Machine-learning estimates for possibly hypothetical materials (not first-principles results)

compound & symmetry & functional & wavelength (dip in reflectance) [nm] \\
\hline
Y12InGaPt2Rh2 & P4mm & ML-r2SCAN & 447 \\
La5Ge2C2 & Pnma & ML-r2SCAN & 522 \\
Ca4NiSi12 & Im-3m & ML-r2SCAN & 545 \\
Ba3AuP4 & Immm & ML-r2SCAN+rVV10 & 515 \\
SrPt4B6 & I-42m & ML-r2SCAN & 529 \\
La8Sn4PoAs4P3Se4 & Pmc21 & ML-r2SCAN+rVV10 & 553 \\
Sr5InFe3Sn4Au4 & I-4 & ML-r2SCAN & 513 \\
Ba2IrHO3 & Immm & ML-r2SCAN & 487 \\